Estimated by a model fitted to DFT

tetragonal copper dialuminide (101) deposited on tetragonal bismuth oxybromide (001) was studied in ML-estimated r2SCAN+rVV10 (remark: this method failed a lab check: work of separation), where its work per unit area to separate the interface into two free surfaces equals 0.3 J/m². antiperovskite Sr3BiN (110) deposited on skutterudite iridium triantimonide (110) was studied in ML-estimated r2SCAN+rVV10, where its work per unit area to separate the interface into two free surfaces equals 1.4 J/m².